Machine-learning estimates, not calculations

When Pt3Sn(111) on LaOCl(001) (matlockite structure) is calculated with ML-predicted r2SCAN+rVV10 (remark: this method failed a lab check: a work of adhesion's change between two substrates), the ideal work of separation is 0.46 J/m².

When Zr5Al3C(10-10) on NdHg(100) is calculated with ML-predicted r2SCAN+rVV10, the ideal work of separation is 2.63 J/m².

When Pt3Sn(111) on top of TaN-terminated Ta2N(11−21) (ε-Fe2N structure) is calculated with ML-predicted r2SCAN+rVV10 (remark: this method has passed no lab check, and failed one on pairs that react), the ideal work of separation is 3.94 J/m².

When NbGe2(10-11) on Mo3Ge(100) is calculated with ML-predicted r2SCAN+rVV10, the ideal work of separation is 3.91 J/m².

We ran ML-predicted r2SCAN+rVV10 on Fd-3m Ti2C(111) on R-3m Bi(0001) and found that its ideal work of separation is 1.85 J/m².

When Pt(111) on LaPb3(111) is calculated with ML-predicted r2SCAN+rVV10, the ideal work of separation is 2.99 J/m².

When Fddd TiSi2(001) on P-421m BaTe3(101) is calculated with ML-predicted r2SCAN+rVV10 (remark: this method failed a lab check: work of separation), the ideal work of separation is 1.3 J/m².

When Cu3Au(111) on top of Ti-terminated Ti5Si3(10−11) (Mn5Si3 structure) is calculated with ML-predicted r2SCAN+rVV10 (remark: this method has passed no lab check, and failed one on pairs that react), the ideal work of separation is 3.3 J/m².